Surrogate-model predictions

We ran ML-r2SCAN+rVV10 on orthorhombic BaAg2(011) on cubic TbHg(111) and found that its work of separation is 1.5 J/m^2. When I4/mmm Sr2TiO4(110) on P41212 SiO2(100) is calculated with ML-r2SCAN+rVV10, the work of separation is 2.2 J/m^2. When hexagonal ThNi2(10-11) on tetragonal ZrSiSe(001) is calculated with ML-r2SCAN+rVV10, the work of separation is 1.3 J/m^2. When tetragonal NbIr(101) on rhombohedral Bi(01-12) is calculated with ML-r2SCAN+rVV10, the work of separation is 2.3 J/m^2.